formula, theory, remark, result
Ca4As2O(001) grown on cubic C(100), ML-r2SCAN+rVV10 with HSE06 band edges, -, valence band offset of Ca4As2O with respect to C 0.3 eV
NbO2(100) grown on Cu3AsS4(010), ML-r2SCAN+rVV10 with HSE06 band edges, -, valence band offset of NbO2 with respect to Cu3AsS4 -0.3 eV
Ta3I7(001) grown on ilmenite-type CaSnO3(0001), ML-r2SCAN+rVV10 with HSE06 band edges, -, valence band offset of Ta3I7 with respect to CaSnO3 0.2 eV
"GaSb(110) grown on GaAs(100), fit 2", ML-r2SCAN+rVV10 with HSE06 band edges, -, valence band offset of GaSb with respect to GaAs 0.4 eV
MgF2(100) grown on NbBO4(100), ML-r2SCAN+rVV10 with HSE06 band edges, -, valence band offset of MgF2 with respect to NbBO4 -2.7 eV
AlAs(110) grown on KSmS2(0001), ML-r2SCAN+rVV10 with HSE06 band edges, 4f levels left out, valence band offset of AlAs with respect to KSmS2 -1.3 eV
MgBe2N2(10-11) grown on MoSe2(0001), ML-r2SCAN+rVV10 with HSE06 band edges, -, valence band offset of MgBe2N2 with respect to MoSe2 0.3 eV
SrTiO3(100) grown on PdSe2(001), ML-r2SCAN+rVV10 with HSE06 band edges, -, valence band offset of SrTiO3 with respect to PdSe2 -1.5 eV